- magnesium selenide (R3m), for T = 300 K: ML-r2SCAN+rVV10 κ$_L$ (isotopically pure) 21.7 W/(m K)
- orthorhombic strontium digermanide, for T = 300 K: ML-DFT-r2SCAN κ$_L$ (isotopically pure) 1.17 W/(m K)
- Y$_2$GaS$_4$ (P3$_1$), for T = 300 K: ML-r2SCAN+rVV10 κ$_L$ (isotopically pure) 1.48 W/(m K)
- Mg$_2$TiSiN$_4$ (Pmn2$_1$), temperature: 300: ML-DFT-r2SCAN direction-averaged phonon thermal conductivity of the isotopically pure crystal at 300 K from the Boltzmann transport equation with r2SCAN 54 W/(m K)
- PdCrTiO$_6$ (P4$_2$nm), for T = 300 K: ML-DFT-r2SCAN κ$_L$ (isotopically pure) 6.2 W/(m K)
- SrCd$_7$O$_8$ (P3m1): ML-DFT-r2SCAN direction-averaged phonon thermal conductivity of the isotopically pure crystal at 300 K from the Boltzmann transport equation with r2SCAN 5.5 W/(m K)
- CaMnZnP2 (P3m1), temperature: 300: ML-DFT-r2SCAN direction-averaged phonon thermal conductivity of the isotopically pure crystal at 300 K from the Boltzmann transport equation with r2SCAN 6.7 W/(m K)
- Sr5Y6Si6WO29 (I41cd), at 300 K: ML-r2SCAN+U κ$_L$ (isotopically pure) 1.48 W/(m K)
- Cu2MgGeTeSe3 (Cm): ML-DFT-r2SCAN direction-averaged phonon thermal conductivity of the isotopically pure crystal at 300 K from the Boltzmann transport equation with r2SCAN 4.7 W/(m K)
- cadmium thioaluminate (Imma), for T = 300 K: ML-r2SCAN+rVV10 κ$_L$ (isotopically pure) 7.0 W/(m K)
- cadmium metaarsenate (R3), temperature: 300: ML-DFT-r2SCAN direction-averaged phonon thermal conductivity of the isotopically pure crystal at 300 K from the Boltzmann transport equation with r2SCAN 8.1 W/(m K)
- ordered Na$_{0.5}$Li$_{0.5}$TaSe$_2$ (P$\bar{3}$m1), for T = 300 K: ML-r2SCAN+rVV10 κ$_L$ (isotopically pure) 8.1 W/(m K)
- Mg$_3$CaO$_4$ (Pmm2): ML-DFT-r2SCAN direction-averaged phonon thermal conductivity of the isotopically pure crystal at 300 K from the Boltzmann transport equation with r2SCAN 17.6 W/(m K)
- RbKSiSeS$_2$ (C2/m), for T = 300 K: ML-r2SCAN+rVV10 κ$_L$ (isotopically pure) 0.61 W/(m K)
- K$_3$La$_6$ScTe$_6$S$_6$ (C2/c), for T = 300 K: ML-r2SCAN+rVV10 κ$_L$ (isotopically pure) 1.41 W/(m K)
- ordered GeSe$_{0.8}$S$_{0.2}$ (R3m), for T = 300 K: ML-r2SCAN+rVV10 κ$_L$ (isotopically pure) 3.4 W/(m K)